Machine-learning estimates, not calculations

formula	symmetry	case	functional	remark	result
alpha-quartz SiO2	P3221	Be on Si's site next to Hf on Si's site	estimated HSE06 hybrid DFT	shallow levels aren't counted	transition level above valence band (-1/-2) 3.35 eV
monoclinic HfO$_{2}$	P2$_{1}$/c, no. 14	defect pair of a hafnium monovacancy and an interstitial iron atom (V$_{\mathrm{Hf}}$–Fe$_{\mathrm{i}}$)	estimated HSE06 hybrid DFT	shallow levels aren't counted	transition level above valence band (-1/-2) 2.46 eV
TiO2	I41/amd	Zn migration by the vacancy mechanism, anatase, on Ti's site, paired with a vacancy of Ti, charge -6	surrogate r2SCAN meta-GGA	-	migration barrier 2.03 eV
HfZrO$_{4}$	Pc, no. 7	defect pair of fluorine at the oxygen position and an interstitial copper atom (F$_{\mathrm{O}}$–Cu$_{\mathrm{i}}$), compositionally ordered alloy	surrogate HSE06 hybrid DFT	-	binding energy (positive if they attract) (Fermi level at the host's own trapped hole's level) -0.5 eV
SiC	F-43m	O migration by the vacancy mechanism, 3C, on Si's site, paired with a vacancy of Si, charge -2	surrogate HSE06 hybrid DFT	-	migration barrier 6.06 eV
ZrSiO4	I41/amd	Ga migration by the interstitial mechanism, zircon-type, charge +1	surrogate HSE06 hybrid DFT	-	migration barrier 0.19 eV
wurtzite GaN	P6$_{3}$mc, no. 186	defect pair of selenium at the nitrogen position and tantalum at the gallium position (SeN–TaGa)	ML-estimated HSE06 hybrid DFT	shallow levels aren't counted	transition level above valence band (+3/+2) 1.79 eV
zinc-blende ZnSe	F$\bar{4}$3m, no. 216	defect pair of an interstitial manganese atom and an interstitial sodium atom (Mn$_{\mathrm{i}}$–Na$_{\mathrm{i}}$)	ML-estimated HSE06 hybrid DFT	shallow levels aren't counted	transition level below conduction band (+3/+2) 2.17 eV
wurtzite BeO	-	defect pair of iron at the beryllium position and lithium at the beryllium position (FeBe–LiBe)	ML-HSE06 hybrid DFT	shallow levels aren't counted	transition level above valence band (-2/-3) 8.71 eV
2H-WS2	P63/mmc	In on W's site next to Re on W's site	ML-estimated HSE06 hybrid DFT	shallow levels aren't counted	transition level above valence band (0/-1) 0.05 eV
rutile SnO$_{2}$	P4$_{2}$/mnm, no. 136	defect pair of nitrogen at the oxygen position and an interstitial lithium atom (N$_{\mathrm{O}}$–Li$_{\mathrm{i}}$)	ML-estimated HSE06 hybrid DFT	-	binding energy (positive if they attract) (N_O(+5) + Li_i(+1) → N_O–Li_i(+6)) -1.06 eV
ZnS	F-43m	Ta migration by the vacancy mechanism, zinc-blende, on Zn's site, paired with a vacancy of Zn, charge -2	estimated r2SCAN meta-GGA	-	migration barrier 1.57 eV
CoSi$_{2}$	Fm$\bar{3}$m, no. 225	yttrium–vacancy pair moving on the silicon sublattice, fluorite-type	ML-estimated r2SCAN meta-GGA	-	migration barrier 2.27 eV
wurtzite ZnO	-	defect pair of magnesium at the zinc position and magnesium at the zinc position (MgZn–MgZn)	ML-predicted HSE06 hybrid DFT	-	binding energy (positive if they attract) (Mg_Zn(0) + Mg_Zn(0) → Mg_Zn–Mg_Zn(0)) -0.01 eV
A-La$_{2}$O$_{3}$	-	defect pair of indium at the lanthanum position and silicon at the lanthanum position (InLa–SiLa)	ML-HSE06 hybrid DFT	-	binding energy (positive if they attract) (In_La(+1) + Si_La(+1) → In_La–Si_La(+2)) 0.35 eV
Si$_{3}$N$_{4}$	P6$_{3}$/m, no. 176	sulfur–vacancy pair moving on the nitrogen sublattice, β-phase, q = 0	ML-r2SCAN meta-GGA	-	migration barrier 5.26 eV